A fitted model's guesses for materials that may not exist (not simulated directly).

formula; space group; system; method; remark; result
In0.3125Ga0.6875As/GaAs0.8125P0.1875 on In0.125Al0.875As(110); -; -; ML-HSE06 with spin–orbit coupling; this method failed a lab check; conduction band offset of the second layer with respect to the first layer 0.20 eV
SiO2/HfO2 (amorphous, oxide dipole layer with Al/Na = 50/50); -; -; ML-r2SCAN meta-GGA; "a learned potential made the glass; this method failed a lab check; the HfO2 is largely crystalline"; threshold-voltage change (ΔVTH) -0.846 V
In0.1875Al0.6875Ga0.125N/Al0.8125In0.1875N heterojunction, coherently strained to (0001)-oriented GaN; -; -; ML-HSE06 with spin–orbit coupling; this method failed a lab check; conduction band offset of the second layer with respect to the first layer 0.10 eV
TaVGe2; Pnnm; -; ML-PBEsol with spin–orbit coupling; -; room-temperature resistivity 86 μΩ·cm
Hf2LaC(0001) surface; P63/mmc; -; ML-r2SCAN meta-GGA; -; surface energy γ 1.17 J m-2
NaCa4Mn2SbO9; P21; -; ML-HSE06 hybrid DFT; -; predicted energy band gap 2.89 eV
Y2O3 (yttrium oxide); Pnma; (100) face, from the bulk band edges; ML-HSE06 hybrid DFT; -; VBM depth below vacuum 7.03 eV
C5H7N3OS; P-1; -; ML-HSE06 hybrid DFT; -; ε_inf 3.00
amorphous SiO2/HfO2 with an oxide layer of 75% B and 25% Ra; -; -; ML-r2SCAN meta-GGA; "a learned potential made the glass; this method failed a lab check; the HfO2 is largely crystalline"; threshold-voltage change (ΔVTH) -0.689 V
Rh3Se8; R-3; -; ML-r2SCAN meta-GGA; -; elastic shear modulus 55 GPa
Ni(OH)F(010) surface; Pnma; -; ML-r2SCAN meta-GGA; -; surface energy γ 0.64 J m-2
MnZn4CdI12; C2/c; -; ML-r2SCAN+rVV10; -; hole mass 2.85 m₀
ordered Mg0.5Zn0.5Ti2Mo4; I41/a; -; ML-r2SCAN+U; without LO-TO splitting; highest Γ-point phonon frequency 337 cm-1
HfS2 monolayer on a Zr(0001) electrode; -; -; ML-r2SCAN+rVV10; -; unrelaxed separation energy per unit area 2.89 J m-2
CdSnP2; I-42d; Ge on Cd's site; ML-r2SCAN+rVV10 with HSE06 band edges; further charges may be stable; transition level ε(0/-1) measured from the VBM 1.51 eV
SrMg3SiN4; I41/a; Rh on Mg's site; ML-r2SCAN with HSE06 band edges; further charges may be stable; transition level ε(0/-1) measured from the VBM 2.23 eV
amorphous Zr66Si31Nb3 oxide; -; -; ML-r2SCAN+rVV10; a learned potential made the glass; density (d) 4.45 g cm⁻³
ZnS (zinc sulfide); P3m1; Mo substitutional on Zn, Δμ at the growth limit of lowest defect ΔHf; ML-r2SCAN with HSE06 band edges; further charges may be stable; formation energy ΔEf with the Fermi level at the center of the bandgap 2.47 eV
LaN2Ge2; I4/mmm; -; ML-r2SCAN meta-GGA; -; predicted energy band gap 0.00 eV
Ba2CaGa2Bi4; C2/m; -; ML-r2SCAN+rVV10; -; elastic shear modulus 16.2 GPa
Cd3Se2S; Cc; F on S's site, in the growth that favours it most; ML-r2SCAN+rVV10 with HSE06 band edges; further charges may be stable; formation energy ΔEf with the Fermi level at the center of the bandgap 0.56 eV
Al0.8125Ga0.1875Sb/AlAs0.125Sb0.875 on AlAs0.6875Sb0.3125(001); -; -; ML-HSE06 with spin–orbit coupling; this method failed a lab check; valence band offset of the first layer with respect to the second layer 0.20 eV
Mg2Rh3Si(0001) surface; R-3m; -; an ML model of the study of adsorption in HSE06+D4 (starting from r2SCAN's structures); -; adsorption energy E_ads of CO calculated using HSE06 with the D4 dispersion correction -2.50 eV
Cs2C2 (cesium acetylide); P-62m; W substitutional on C, Δμ at the growth limit of lowest defect ΔHf; ML-r2SCAN with HSE06 band edges; further charges may be stable; formation energy ΔEf with the Fermi level at the center of the bandgap 4.14 eV
HgCd2O3; R-3m; Cl substitutional on O; ML-HSE06 hybrid DFT; further charges may be stable; transition level ε(+1/0) measured from the VBM 1.32 eV
orthorhombic FeAs2(101)/cubic Ba2MgWO6(110) interface, lattice match 2; -; -; ML-r2SCAN+rVV10 with HSE06 band edges; -; valence band offset of the film with respect to the substrate 3.01 eV
Gd8CoAl7O24; P-1; -; ML-r2SCANh; -; static k value 19.1
hexagonal Ti2GaN(0001) on top of rhombohedral RbLaO2(0001); -; -; ML-r2SCAN+rVV10; this method failed a lab check; ideal work of separation 0.35 J m-2
Ag3In3SiTe4Se4(010) surface; Pc; -; ML-r2SCAN+rVV10; -; surface energy γ 0.40 J m-2
glassy Si0.73Al0.27O0.196N1.112; -; -; ML-r2SCAN+rVV10; a learned potential made the glass; E-modulus 232 GPa
Ni3Si on O-terminated diamond(001); -; -; ML-r2SCAN meta-GGA; -; γ_int -0.92 J m-2
LaY0.75Al0.25O3/KTaO3 heterojunction, coherently strained to (001)-oriented Sr0.5Ca0.5Zr0.25Ti0.75O3; -; -; an ML model of a dielectric-dependent hybrid with spin–orbit coupling; this method failed a lab check; conduction band offset of the second layer with respect to the first layer -3.10 eV